Values estimated by a neural network (not calculations):

| Crystal | Space group | Case | Method | Remark | Result |
|---|---|---|---|---|---|
| orthorhombic SrCuGe2 (110) | Cmcm, orthorhombic | - | ML-DFT (r2SCAN) | - | work function φ 2.7 eV |
| monoclinic Ga2GeI8 | C2/m, monoclinic | - | ML-DFT (r2SCAN) | - | electronic dielectric permittivity ε_el (r2SCAN meta-GGA) 4.6 |
| amorphous As10Ge3Se87 | - | - | ML-r2SCAN+rVV10 | a learned potential made the glass | Young modulus 12 GPa |
| triclinic KNa5AlAs3 | P-1, triclinic | - | ML-r2SCAN+rVV10 | - | m_e* 0.18 m_e |
| monoclinic FrK4H5 | C2/m, monoclinic | - | ML-r2SCAN+rVV10 | - | compression modulus 14 GPa |
| trigonal Zr2PON | P3m1, trigonal | - | ML-r2SCAN+rVV10 | - | hole effective mass 0.7 m_e |
| cubic Ni | Fm-3m, cubic | isolated Se impurity | ML-DFT (r2SCAN) | - | enthalpy of solution from the pure element 0.6 eV |
| Sb2Te3 monolayer supported on Ta2Se | - | - | ML-r2SCAN+rVV10 | - | rigid work of separation 0.3 J m-2 |